Q: What does ML-r2SCAN+rVV10 give for Ba2MgHfO5 (Cmc21) (at 300 K)?
A: The phonon frequency at which cumulative κ_lat reaches 90% of the total is 241 cm⁻¹.

Task: estimate the ML-r2SCAN+rVV10 result for Rh(001) on Pd2Si(11−21) (Fe2P structure) (remark: this method failed a lab check).
Answer: W_ad (capped at 2γ_metal) 4.31 J/m²

Q: What does ML-r2SCAN+rVV10 give for Cs2Te (Pnma)?
A: The elastic stiffness constant C12 is 9 GPa.

Task: estimate the ML-HSE result for Ni2(PO4)F (C2/c).
Answer: clamped-ion polarisability 8.4 Å³ per formula unit

Q: What does ML-r²SCAN give for Nb5GeZn4 (P4/mmm)?
A: The ρλ along the worst axis is 33.7 ×10⁻¹⁶ Ω m².

Task: estimate the ML-r2SCAN+U and HSE06 result for CrMoF7 (C2).
Answer: highest infrared intensity among the vibrational modes 1002 km/mol

Q: What does ML-r2SCAN+rVV10 give for PbWO4 (101) (scheelite structure) with a Ba (110) overlayer (remark: this method failed a lab check)?
A: The contact angle θ is 11 °.

Q: What does ML-r²SCAN give for Er4ScAl3Cu13B4Mo (P-1) (remark: 4f moments left out)?
A: The magnitude of the spin polarisation of the Fermi-level density of states is 1.7 %.

Task: estimate the ML-r²SCAN result for GaCoO2 (P-6m2).
Answer: magnetization M 0.000 μ_B/atom

Task: estimate the ML-r²SCAN result for CoZn2Ga (P4/mmm).
Answer: P-wave velocity V_P 4.95 km/s

Q: What does ML-r²SCAN give for Ca9Al5 (R-3)?
A: The cohesive energy including spin-orbit coupling is 2.78 eV/atom.

Task: estimate the ML-r²SCAN result for NdCu9Sn4 (I4/mcm).
Answer: energy of the lowest-lying plasmon 14.0 eV

Q: What does ML-r²SCAN give for Y5Ni2Au3Al15 (I4mm)?
A: The T_lum (film thickness 10 nm) is 20.4 %.

Task: estimate the ML-r²SCAN result for Ba2YHfO6 (P21/c).
Answer: elastic stiffness constant C44 58.1 GPa

Task: estimate the ML-r2SCAN+rVV10 result for RbCs5As2 (P3m1).
Answer: valence-band hole effective mass within the ab plane 2.68 m_0

Task: estimate the ML-r²SCAN result for LaZn3Ga3 (P21/m).
Answer: bare conduction-electron plasma energy E_p 4.03 eV

Q: What does ML-r2SCAN+rVV10 give for amorphous Lu44Fe35Ta21 oxide (remark: a learned potential made the glass)?
A: The mean cation coordination number is 5.77.

Task: estimate the ML-r²SCAN result for MgZn3O4 (Pmn21) (at 300 K).
Answer: coherence contribution to lattice thermal conductivity in percent 1.0

Q: What does ML-r2SCAN shifted to the HSE06 gap give for Ce2U3Tl4W3O24 (R-3m)?
A: The direct absorption coefficient at 589 nm is 0.0 per μm.

Q: What does ML-r2SCAN shifted to the HSE06 gap give for Na4Gd3PuS8 (R-3m)?
A: The Abbe no. is 16.0.

Q: What does ML-r2SCAN shifted to the HSE06 gap with spin–orbit coupling give for YAcO2Te (I4mm)?
A: The direct absorption onset at α = 1 μm⁻¹ is 2.89 eV.

Q: What does ML-r²SCAN give for SrRhSn3 (Cmmm)?
A: The ω_max is 212 cm⁻¹.

Q: What does ML-r²SCAN give for Pd3Ag2Al (Cmmm)?
A: The ω_max is 312 cm⁻¹.

Q: What does ML-r²SCAN give for Lu2H3 (P42/mcm)?
A: The N(E_F) is 0.259 per eV per atom.

Task: estimate the ML-r²SCAN result for KHSiO3 (Cmce).
Answer: Young's modulus of elasticity 57 GPa

Task: estimate the ML-r²SCAN result for YCaCoPt (F-43m).
Answer: predicted energy gap including spin-orbit interaction 0.00 eV

Task: estimate the ML-r²SCAN result for Li4Ag3As3Se6S2 (C2/c).
Answer: polaron-renormalised hole mass 1.06 m_0

Q: What does ML-HSE give for Al7BiAs7N (C2/m)?
A: The D_calc is 4.30 g/cm^3.

Q: What does ML-r²SCAN give for Cs10As2Au2O9 (Cmc21)?
A: The Fröhlich α (electrons) is 5.9.

Q: What does ML-r²SCAN give for La2YRh4Sn3 (P-4m2)?
A: The 550 nm reflectance is 48.8 %.

Task: estimate the ML-r²SCAN result for Zn4Ta2O9 (P-3c1) (at 300 K).
Answer: percentage of the inverse lifetime of heat-carrying phonons due to four-phonon collisions 14.1

Q: What does ML-r2SCAN+rVV10 give for Co2Se (C2/m)?
A: The 650 nm reflectance is 52.7 %.